Machine-learning estimates, not calculations

β-Ga2O3 (C2/m), B on Ga's site next to In on Ga's site by ML-predicted HSE (remark: shallow levels aren't counted) => (+1/0) thermodynamic transition level above the valence band edge 0.59 eV
zincblende ZnTe, F at an interstitial site neighboring N replacing Te by surrogate HSE (remark: shallow levels aren't counted) => (0/−2) thermodynamic transition level above the valence band edge 0.78 eV